Machine-learning estimates, not calculations

theta-Al2O3, Ag in place of one Al atom paired with an O vacancy by estimated HSE06 (remark: shallow levels aren't counted) -> thermodynamic charge transition level (+2/+1) from the valence band 0.26 eV
wurtzite AlN, first-neighbour pair formed by Fe at a site normally held by Al and Ti occupying one Al site by ML-HSE06 (remark: shallow levels aren't counted) -> 0/-1 thermodynamic level (from VBM) 4.06 eV
MgO [Fm-3m], P substituting for O and the Al-on-Mg substitution on neighbouring sites by ML-predicted HSE06 (remark: shallow levels aren't counted) -> +1/0 ionization level above the VBM 2.27 eV
m-HfO2, Sc on Hf's site next to Si on Hf's site by ML-estimated HSE06 (remark: shallow levels aren't counted) -> ε(-1/-2) − E_V 4.89 eV
rutile SnO2, extra, interstitial F atom beside a Te_O substitution by ML-estimated HSE06 (remark: shallow levels aren't counted) -> transition level for +5/+3 relative to the VBM 0.71 eV
alpha-quartz SiO2 [P3221], lithium atom occupying a silicon site paired with a nitrogen interstitial by ML-HSE06 (remark: shallow levels aren't counted) -> ε(0/-1) − E_V 2.84 eV
bixbyite In2O3, calcium substituting for indium next to tellurium in place of one oxygen atom by surrogate HSE06 (remark: shallow levels aren't counted) -> transition level above valence band (+3/+1) 1.28 eV
bixbyite Y2O3, Si_Y-Zn_Y pair by ML-estimated HSE06 (remark: shallow levels aren't counted) -> ε(+2/+1) referenced to the valence band edge 0.86 eV
2H-MoS2, interstitial F immediately neighbouring the C-on-Mo substitution by surrogate HSE06 (remark: shallow levels aren't counted) -> thermodynamic charge transition level (-2/-3) from the valence band 1.43 eV
4H-SiC, Ga on C's site next to a vacancy of C by ML-predicted HSE06 (remark: shallow levels aren't counted) -> energy of the +1/0 transition above the valence band top 1.94 eV
Hf0.5Zr0.5O2 in hafnia's polar orthorhombic form, with Hf and Zr in alternate (001) planes, Sc_Zr substitutional defect immediately neighbouring substitutional La on the Zr site by surrogate HSE06 (remark: shallow levels aren't counted) -> (+2/+1) level measured from the valence band maximum 0.44 eV
wurtzite BeO [P63mc], P_O-N_i complex by ML-estimated HSE06 (remark: shallow levels aren't counted) -> position of the +3/+2 level above the VBM 1.02 eV
β-Ga2O3, Mo_Ga substitutional defect with Sn substituting for Ga as its nearest neighbour by ML-estimated HSE06 (remark: shallow levels aren't counted) -> transition level above valence band (+4/+3) 1.01 eV
wurtzite GaN [P63mc], nearest-neighbour configuration of a single O atom replacing N and substitutional Te on the N site by ML-predicted HSE06 (remark: shallow levels aren't counted) -> (+2/0) level measured from the valence band maximum 3.12 eV
cubic diamond (C), C_i-Fe_i pair by ML-predicted HSE06 (remark: shallow levels aren't counted) -> transition level above valence band (+2/+1) 0.21 eV
monoclinic ZrO2, nearest-neighbor pair of a carbon atom at an interstitial site and copper substituting for zirconium by surrogate HSE06 (remark: shallow levels aren't counted) -> position of the -2/-3 level above the VBM 3.98 eV
h-BN [P63/mmc], Cd on the B sublattice and a vacancy left by a missing B atom side by side by surrogate HSE06 (remark: shallow levels aren't counted) -> 0/-1 level relative to the VBM 2.06 eV
zinc blende GaAs [F4̄3m], substitutional Si impurity at the As site neighboring the vanadium interstitial by surrogate HSE06 (remark: shallow levels aren't counted) -> transition level above valence band (+1/0) 0.75 eV
rutile GeO2, complex of a gallium atom occupying an oxygen site and an indium atom occupying a germanium site by ML-HSE06 (remark: shallow levels aren't counted) -> transition level above valence band (+2/0) 2.3 eV
germanium, empty Ge lattice site with interstitial Ni as its nearest neighbour by estimated HSE06 (remark: shallow levels aren't counted) -> transition level above valence band (-1/-2) 0.36 eV
silicon, palladium substituting for silicon paired with a Pd_Si substitution by estimated HSE06 (remark: shallow levels aren't counted) -> 0/-1 level relative to the VBM 0.88 eV
fluorite CaF2, interstitial C directly beside one Ga atom in place of a host Ca atom by ML-estimated HSE06 (remark: shallow levels aren't counted) -> transition level above valence band (+3/+2) 3.54 eV
hafnon, HfSiO4, nearest-neighbor pair of Y in place of one Si atom and substitutional Na on the Si sublattice by estimated HSE06 (remark: shallow levels aren't counted) -> E(+1/0) − E_VBM 1.06 eV
orthorhombic Si2N2O, single Sc atom replacing Si in the first coordination shell of the C interstitial by surrogate HSE06 (remark: shallow levels aren't counted) -> (+1/0) level measured from the valence band maximum 1.97 eV